# Neural-network predictions for real and hypothetical materials

Formula	Symmetry	Case	Method	Remark	Result
amorphous B83Fe10Y7	-	-	ML-r2SCAN meta-GGA	a learned potential made the glass	density 5.1 g/cm3
C2/m Pt3Si(10-1) on P4mm PbTiO3(100)	-	-	ML-r2SCAN+rVV10 with HSE06 band edges	this method failed a lab check	E_c − E_F at the interface 0.8 eV
YHF10B2	Pnnm	-	ML-HSE06 hybrid DFT	-	estimated band gap 10.0 eV
La2BSi2	I4/mmm	-	ML-GGA-PBEsol	-	estimated band gap 0.0 eV
AlErGeO5	Pbam	-	ML-HSE06 hybrid DFT	-	ε_∞ 3.5
Nb2Sb3	C2/m	-	ML-r2SCAN meta-GGA	-	incompressibility 101 GPa
CdS/In0.4375Al0.1875Ga0.375P heterostructure, pseudomorphic on CdS(001)	-	-	ML-HSE06+SOC	this method failed a lab check	conduction-band offset (In0.4375Al0.1875Ga0.375P minus CdS) 0.7 eV
WScSr2O6	R-3	neutral O-site vacancy (V_O), O-rich	ML-r2SCAN+U	-	energy of formation 6.2 eV
cubic ZrN(100) covered by cubic Fe(100)	-	-	ML-r2SCAN+rVV10	this method failed a lab check	work of separation per unit area 3.2 J/m2
ZrGaY	P63/mmc	(11-20) facet	ML-r2SCAN meta-GGA	-	vacuum work function 3.7 eV
Mo2Se3O	P3m1	-	ML-GW (G₀W₀@r2SCAN)	-	estimated band gap 1.2 eV
Zr (zirconium)	P63/mmc	dilute solid solution of germanium	ML-r2SCAN meta-GGA	-	solution energy relative to the elemental solute -1.1 eV
Mg7ZnIn8As8	P-42m	-	ML-HSE06 hybrid DFT	-	estimated band gap 0.0 eV
Al2Fe3Ge3O12	Ia-3d	-	ML-r2SCAN+U, with HSE06's ε∞	-	ε(0) 16
LaOs2 on top of SiGe(110)	-	-	ML-r2SCAN meta-GGA	-	areal energy density of the interface -0.9 J/m2
B6H4CoN4O2	Cc	-	ML-r2SCAN+rVV10	-	effective mass (holes) 11 m0
Mo2GaVAl2	P42mc	(103) facet	ML-r2SCAN meta-GGA	-	vacuum work function 4.5 eV
InBiY2O7	P-1	-	ML-r2SCAN meta-GGA	-	heat of formation -2.5 eV/atom
Co4PdAgS8	F-43m	-	ML-HSE06 hybrid DFT	-	estimated band gap 0.0 eV
cubic TiN(100) covered by orthorhombic V6Si5(010)	-	-	ML-r2SCAN+rVV10	this method failed a lab check	work of separation per unit area 2.2 J/m2
Ge6W8Mo3As6Te5Se2S15	P3	-	ML-r2SCAN+rVV10	-	heat of formation -0.6 eV/atom
TiFe2Si	Fm-3m	B on the Si site (B_Si)	ML-r2SCAN with HSE06 band edges	further charges may be stable	(0/−) level relative to the valence band maximum 0.1 eV
β-Ga0.5Al1.5O3/β-Ga2O3 heterostructure, pseudomorphic on β-Al0.25In0.25Ga1.5O3(001)	-	-	an ML model of a dielectric-dependent hybrid+SOC	this method failed a lab check	valence-band offset (β-Al1.5Ga0.5O3 minus β-Ga2O3) -0.3 eV
Sb(0001)/Ta2O5(110)	-	-	ML-r2SCAN+rVV10	this method failed a lab check	interface separation energy 0.4 J/m2
Au2CaF8	Pmm2	-	ML-r2SCAN, quasi-harmonic to first order	-	mean linear thermal expansion coefficient at 300 K from r2SCAN 22 ppm/K
ReSn2O6	P42/mnm	-	ML-r2SCAN meta-GGA	without LO-TO splitting	maximum zone-center phonon frequency (no LO-TO splitting) 783 cm-1
CuAlTe2 (copper aluminium ditelluride)	I-42d	O on the Al site (O_Al)	ML-HSE06 hybrid DFT	further charges may be stable	(+/0) level relative to the valence band maximum 0.2 eV
GaIn2LiF6	Fm-3m	(111) facet	ML-r2SCAN meta-GGA	-	ionisation energy 5.5 eV
LiTl3Pa2Te6	C2/m	interstitial Te, in the growth that favours it most	ML-r2SCAN+rVV10 with HSE06 band edges	further charges may be stable	formation energy with the Fermi level at midgap 1.3 eV
RbCdAuTe2	Cmme	-	ML-r2SCAN+rVV10	-	effective mass (holes) 0.6 m0
Si2B2PAu4O12	I-42d	-	ML-r2SCAN meta-GGA	-	shear modulus of elasticity 45 GPa
V(110)/ZrC(001)	-	-	ML-r2SCAN+rVV10	this method failed a lab check	interface separation energy 3.6 J/m2